Surrogate-model predictions

[estimated HSE06] θ-Al2O3, Sn_Al-Cu_i complex (remark: shallow levels aren't counted): location of ε(0/-2) above the valence band edge = 6.28 eV